Neural-network predictions for materials that may not exist (not first-principles results):

When monoclinic MgHBO₂ [C2] is calculated with ML-DD-r2SCANH with spin-orbit coupling, the estimated band gap is 9.00 eV.
We ran ML-HSE on monoclinic FrTi₂Br₇ [P2₁/c] and found that its estimated band gap is 2.47 eV.
We ran ML-HSE on orthorhombic La₂OS₂ [Cmc2₁] and found that its estimated band gap is 3.08 eV.
We ran ML-HSE on tetragonal Cd₆H₉S₂N₃F₂₀ [I4̄] and found that its estimated band gap is 4.74 eV.
We ran ML-G0W0 with spin-orbit coupling on orthorhombic BBO [Aea2] and found that its estimated band gap is 7.89 eV.
When triclinic Li₃ScIn₃Si₉N₁₇ [P1̄] is calculated with ML-HSE, the estimated band gap is 4.24 eV.
We ran ML-HSE on triclinic Ge₂₆H₄₈Cl₂P₂Pd [P1] and found that its estimated band gap is 2.27 eV.
We ran ML-HSE on monoclinic MnICl₄ [C2/c] and found that its estimated band gap is 0.24 eV.
We ran ML-DD-RSH-CAM with spin-orbit coupling on tetragonal AgSn₂GaSe₄ [I4̄2m] and found that its estimated band gap is 1.03 eV.
When CdHSeF [P21/m] is calculated with ML-HSE06+D3, the estimated band gap is 2.26 eV.
We ran ML-GW (G0W0@r2SCAN) on monoclinic V₂WO₈ [Cm] and found that its estimated band gap is 2.62 eV.
We ran ML-HSE on orthorhombic Y₇GeS₅ [Cmcm] and found that its estimated band gap is 0.00 eV.
We ran ML-HSE on rhombohedral Sc₂CuO [R3̄m] and found that its estimated band gap is 0.00 eV.
When tetragonal LiNiMgGeTe₄ [I4̄] is calculated with ML-HSE, the estimated band gap is 0.97 eV.
We ran ML-HSE on tetragonal Sm₂Pt₃Ge₅ [P4/nmm] (remark: 4f levels left out) and found that its estimated band gap is 0.00 eV.
We ran ML-HSE on trigonal SrAgAlF₆ [P3̄1c] and found that its estimated band gap is 5.04 eV.
We ran ML-HSE on orthorhombic Rh₆CuGa₅ [Cmmm] and found that its estimated band gap is 0.00 eV.
We ran ML-DD-r2SCANH with spin-orbit coupling on rhombohedral AlAsS [R3m] and found that its estimated band gap is 1.55 eV.
We ran ML-HSE on orthorhombic Li₂NiCl₄ [Cmmm] and found that its estimated band gap is 4.48 eV.
We ran ML-HSE on orthorhombic Zn₂VO₄ [Pna2₁] and found that its estimated band gap is 2.63 eV.
When monoclinic CsCr₂MgO₈ [C2/m] is calculated with ML-HSE, the estimated band gap is 0.55 eV.
We ran ML-HSE06 with spin-orbit coupling on orthorhombic ordered TlTe₀.₅S₂.₅ [Cmcm] and found that its estimated band gap is 0.72 eV.
We ran ML-HSE on monoclinic LiKSn₂Te₄ [Pm] and found that its estimated band gap is 0.51 eV.
We ran ML-HSE on orthorhombic FrKZn₂Au₂S₄ [Cmme] and found that its estimated band gap is 2.85 eV.
When rhombohedral SrLa₄Zr₄Se₃O₁₂ [R3̄m] is calculated with ML-GW (G0W0@r2SCAN), the estimated band gap is 3.16 eV.
We ran ML-HSE on CsSBr2 [C2] and found that its estimated band gap is 3.16 eV.
We ran ML-G0W0 with spin-orbit coupling on triclinic Ce₂O₂S [P1̄] and found that its estimated band gap is 1.78 eV.
We ran ML-HSE on trigonal V₂Mo₃O₁₄ [P3] and found that its estimated band gap is 3.03 eV.
We ran ML-G0W0 with spin-orbit coupling on orthorhombic SnPo₂ [Pnnm] and found that its estimated band gap is 0.13 eV.
We ran ML-HSE on monoclinic Rb₂CeBr₄ [C2/m] and found that its estimated band gap is 1.07 eV.
When Ge8Te7Se [R3m] is calculated with ML-HSE, the estimated band gap is 0.65 eV.
When Fe2Pd6Se3S5 [P-42m] is calculated with ML-HSE, the estimated band gap is 0.03 eV.